Calculated results with some random noise added

beta-gallia (space group C2/m), Al$_\text{Ga}$-N$_\text{O}$ by approximate HSE06 hybrid DFT → binding energy of the complex (neutral defects, positive if bound) -0.02 eV
4H-carborundum, As$_\text{Si}$-P$_\text{C}$ by approximate HSE06 hybrid DFT (remark: As_Si–P_C(+2) can rearrange into a lower defect; As_Si–P_C(0) can rearrange into a lower defect) → charge-state transition level (+2/0) referenced to the VBM 2.65 eV
baddeleyite (zirconium oxide), C$_\text{O}$-H$_\text{i}$ by approximate HSE06 hybrid DFT → binding energy of the complex (C$_\text{O}$[−2] + H$_\text{i}$[+1] → (C$_\text{O}$–H$_\text{i}$)[−1], positive if bound) 1.79 eV
zircon-type ZrSiO$_{4}$, Al$_\text{Si}$-N$_\text{O}$ by approximate HSE06 hybrid DFT (remark: the host may rearrange around Al_Si–N_O(+2)) → binding energy of the complex (Al$_\text{Si}$[−1] + N$_\text{O}$[+3] → (Al$_\text{Si}$–N$_\text{O}$)[+2], positive if bound) 3.5 eV
α-quartz germanium oxide (space group P3$_{1}$21), Y$_\text{Ge}$-H$_\text{i}$ by approximate HSE06 hybrid DFT (remark: Y_Ge can rearrange into a lower defect) → binding energy of the complex (neutral defects, positive if bound) 4.75 eV
beta-trisilicon tetranitride (space group P6$_{3}$/m), C$_\text{Si}$-Ge$_\text{Si}$ by approximate HSE06 hybrid DFT → acceptor ionization energy (0/−1) 4.31 eV
monoclinic hafnium dioxide (space group P2$_{1}$/c), C$_\text{O}$-S$_\text{O}$ by approximate HSE06 hybrid DFT (remark: C_O–S_O(+6) may not be converged; the host may rearrange around C_O(+6); C_O(+6) may not be converged; a level of C_O–S_O may be missing) → binding energy of the complex (C$_\text{O}$[+6] + S$_\text{O}$[0] → (C$_\text{O}$–S$_\text{O}$)[+6], positive if bound) 2.34 eV
α-quartz silicon dioxide (space group P3$_{2}$21), Hf$_\text{Si}$-Li$_\text{i}$ by approximate HSE06 hybrid DFT → binding energy of the complex (E$_{F}$ at the VBM, positive if bound) 0.53 eV
θ-aluminium oxide, zinc hopping between interstitial positions, q=+2 by approximate HSE06 hybrid DFT → migration barrier E$_{m}$ in the [0 1 0] direction 0.93 eV
Ge (germanium), S$_\text{Ge}$-F$_\text{i}$ by approximate HSE06 hybrid DFT → binding energy of the complex (neutral defects, positive if bound) 0.98 eV
rocksalt zirconium mononitride, diffusion of zirconium-site tin via zirconium vacancies by approximate r2SCAN meta-GGA → E$_{mig}$ for 3D diffusion 3.6 eV
Rh (metallic rhodium), diffusion of rhodium-site ruthenium via rhodium vacancies by approximate r2SCAN meta-GGA → E$_{mig}$ for 3D diffusion 1.96 eV